# Neural-network predictions for possibly hypothetical materials (not calculations)

With ML-r²SCAN, without spin-orbit coupling, over all directions, we obtain for Na6SnO5 (I4mm) a m_e* of 0.41 m₀.
Calculations on SrHg2PdO5 (P-1) with ML-r2SCAN yield a m_e* of 1.33 m₀.
With ML-r²SCAN+rVV10, we obtain for LuAl3C3 (P63/mmc) a m_e* of 0.32 m₀.
With ML-r²SCAN+rVV10, we obtain for K2AgCl3 (Pnma) a m_e* of 0.48 m₀.